# Properties predicted by machine learning for materials that may not exist (not first-principles results)

ML-r²SCAN+U run on VZrF6(01-15) surface [R-3] finished: predicted band gap at the surface = 1.60 eV
ML-r2SCAN meta-GGA run on AgAlSi2O6(110) surface [C2/c] finished: predicted band gap at the surface = 2.13 eV
ML-r²SCAN+U run on Sr4FeSbO8(010) surface [Cmmm] finished: predicted band gap at the surface = 2.29 eV
ML-r2SCAN meta-GGA run on Cu2MgGeSe4(411) surface [I4/mcm] finished: predicted band gap at the surface = 0.40 eV
ML-r2SCAN meta-GGA run on Ba3InRuSbO9 [Cc], (010) surface finished: predicted band gap at the surface = 0.36 eV
ML-r2SCAN meta-GGA run on La3CuO6(110) surface [P2/m] finished: predicted band gap at the surface = 0.87 eV
ML-r²SCAN+rVV10 run on KLi2BiCl6(01-12) surface [R-3] finished: predicted band gap at the surface = 4.24 eV
ML-r2SCAN meta-GGA run on BaMoO4(100) surface [P21/c] finished: predicted band gap at the surface = 4.42 eV
ML-r2SCAN meta-GGA run on K14Pb17O24(1-11) surface [P1] finished: predicted band gap at the surface = 1.75 eV
ML-r2SCAN meta-GGA run on SnZrO4 [I41/a], (001) surface finished: predicted band gap at the surface = 3.58 eV
ML-r²SCAN+U run on Sr2MnWO6(100) surface [Fm-3m] finished: predicted band gap at the surface = 1.94 eV
ML-r2SCAN meta-GGA run on Ba2Hf7O16(0001) surface [R-3] finished: predicted band gap at the surface = 4.29 eV
ML-r²SCAN+rVV10 run on MnV2S4(20-1) surface [C2/m] finished: predicted band gap at the surface = 0.42 eV
ML-r2SCAN meta-GGA run on TiW2O8 [P213], (100) surface finished: predicted band gap at the surface = 2.69 eV
ML-r2SCAN meta-GGA run on Ho3InS6(010) surface [Cmc21] (remark: 4f levels left out) finished: predicted band gap at the surface = 1.36 eV
ML-r²SCAN+rVV10 run on K2OsO3Cl3(100) surface [Pnma] finished: predicted band gap at the surface = 1.03 eV
ML-r²SCAN+rVV10 run on Ce7H12Na2O11S(010) surface [P-1] finished: predicted band gap at the surface = 0.46 eV
ML-r2SCAN meta-GGA run on BaSmAlO4(001) surface [P212121] (remark: 4f levels left out) finished: predicted band gap at the surface = 3.67 eV
ML-r2SCAN meta-GGA run on Y6TeO12 [R-3], (10-11) surface finished: predicted band gap at the surface = 2.23 eV
ML-r2SCAN meta-GGA run on Ca4(CF2)F2(001) surface [Pnma] finished: predicted band gap at the surface = 1.24 eV
ML-r2SCAN meta-GGA run on Y3Si6N11(110) surface [P4bm] finished: predicted band gap at the surface = 1.76 eV
ML-r²SCAN+rVV10 run on Fr2PdSe2(001) surface [Cmcm] finished: predicted band gap at the surface = 0.91 eV
ML-r2SCAN meta-GGA run on BaPtO3(11-20) surface [P63mc] finished: predicted band gap at the surface = 1.67 eV
ML-r²SCAN+U run on PdMn2O6(010) surface [P-1] finished: predicted band gap at the surface = 1.16 eV